According to ML-r2SCAN, Co3Mn/a-Al2O3, with 7 interfacial O atoms per nm² (remark: a learned potential made the glass) has a work of separation with slabs frozen at the interface geometry of 2.02 J m-2.

At the ML-r2SCAN level, AuCo on amorphous HfO2 with 2 O/nm² between them (remark: a learned potential made the glass) shows a work of separation with slabs frozen at the interface geometry of 1.74 J m-2.